Estimated by a model fitted to DFT

Calculations on orthorhombic CuSe2(101) on top of cubic Rb2Te(110) with ML-predicted r2SCAN+rVV10 (remark: this method failed a lab check: work of separation) yield a work per unit area to separate the interface into two free surfaces of 0.5 J/m2.

Calculations on cubic LuRh2(100) on top of cubic MgIn2S4(100) with ML-predicted r2SCAN+rVV10 (remark: this method failed a lab check: work of separation) yield a work per unit area to separate the interface into two free surfaces of 2.89 J/m2.

With ML-predicted r2SCAN+rVV10, we obtain for hexagonal Pt2B(10-10) on top of cubic Li2Te(111) (remark: this method failed a lab check: work of separation) a work per unit area to separate the interface into two free surfaces of 0.87 J/m2.

With ML-predicted r2SCAN+rVV10, we obtain for hexagonal LaZn5(0001) on top of cubic TmTl(110) a work per unit area to separate the interface into two free surfaces of 2.24 J/m2.

Calculations on I-42m NiSi3P4(100) on P63/mmc BN(0001) with ML-predicted r2SCAN+rVV10 yield a work per unit area to separate the interface into two free surfaces of 0.24 J/m2.

Calculations on cubic TiC(100) on top of orthorhombic FeAs2(101) with ML-predicted r2SCAN+rVV10 (remark: this method failed a lab check: work of separation) yield a work per unit area to separate the interface into two free surfaces of 2.3 J/m2.

With ML-predicted r2SCAN+rVV10, we obtain for orthorhombic CaAg(010) on top of cubic BP(110) (remark: this method failed a lab check: work of separation) a work per unit area to separate the interface into two free surfaces of 1.64 J/m2.

With ML-predicted r2SCAN+rVV10, we obtain for P3112 V6C5(0001) on Fm-3m InTe(111) a work per unit area to separate the interface into two free surfaces of 1.78 J/m2.

Calculations on I-42m V3S(110) on F-43m ScPtSb(110) with ML-predicted r2SCAN+rVV10 (remark: this method failed a lab check: work of separation) yield a work per unit area to separate the interface into two free surfaces of 2.27 J/m2.

Calculations on F-43m InAs(100) on I4/mmm Ca4P2O(001) with ML-predicted r2SCAN+rVV10 yield a work per unit area to separate the interface into two free surfaces of 0.97 J/m2.

Calculations on cubic CdS(110) on top of monoclinic Cu2GeS3(010) with ML-predicted r2SCAN+rVV10 yield a work per unit area to separate the interface into two free surfaces of 0.49 J/m2.

Calculations on hexagonal Ru(10-10) on top of tetragonal RuO2(101) with ML-predicted r2SCAN+rVV10 yield a work per unit area to separate the interface into two free surfaces of 3.55 J/m2.

With ML-predicted r2SCAN+rVV10, we obtain for cubic SrPd2(100) on top of cubic ZnS(110) (remark: this method failed a lab check: work of separation) a work per unit area to separate the interface into two free surfaces of 1.31 J/m2.

Calculations on orthorhombic YGe3(010) on top of tetragonal Cu2CdSnS4(001) with ML-predicted r2SCAN+rVV10 (remark: this method failed a lab check: work of separation) yield a work per unit area to separate the interface into two free surfaces of 2.23 J/m2.

With ML-predicted r2SCAN+rVV10, we obtain for cubic CdSe(110) on top of rhombohedral Al2O3(0001) a work per unit area to separate the interface into two free surfaces of 0.78 J/m2.

With ML-predicted r2SCAN+rVV10, we obtain for the TiSi-terminated Ti5Si3(0001) (Mn5Si3 structure)/Fe(110) interface (remark: this method has passed no lab check, and failed one on pairs that react) a reversible work per unit area to separate the interface into two free surfaces of 4.14 J/m2.

With ML-predicted r2SCAN+rVV10, we obtain for hexagonal Zn(0001) on top of hexagonal Nb5N6(0001) a work per unit area to separate the interface into two free surfaces of 2.02 J/m2.

Calculations on tetragonal ZrSiO4(110) on top of tetragonal RbAgO(110) with ML-predicted r2SCAN+rVV10 yield a work per unit area to separate the interface into two free surfaces of 0.44 J/m2.

Calculations on cubic La(111) on top of tetragonal Ti5Si4(100) with ML-predicted r2SCAN+rVV10 yield a work per unit area to separate the interface into two free surfaces of 2.86 J/m2.

With ML-predicted r2SCAN+rVV10, we obtain for cubic SrPd2(110) on top of orthorhombic Ca3AsN(100) (remark: this method failed a lab check: work of separation) a work per unit area to separate the interface into two free surfaces of 1.64 J/m2.

With ML-predicted r2SCAN+rVV10, we obtain for tetragonal Co2B(211) on top of hexagonal CuS(0001) a work per unit area to separate the interface into two free surfaces of 2.47 J/m2.

With ML-predicted r2SCAN+rVV10, we obtain for orthorhombic Ca3VN3(100) on top of rhombohedral Cr2O3(01-12) a work per unit area to separate the interface into two free surfaces of 1.86 J/m2.

With ML-predicted r2SCAN+rVV10, we obtain for orthorhombic Cr3C2(100) on top of cubic PbTiO3(110) (remark: this method failed a lab check: work of separation) a work per unit area to separate the interface into two free surfaces of 2.69 J/m2.

With ML-predicted r2SCAN+rVV10, we obtain for rhombohedral GaF3(10-14) on top of orthorhombic P2O5(100) a work per unit area to separate the interface into two free surfaces of 0.56 J/m2.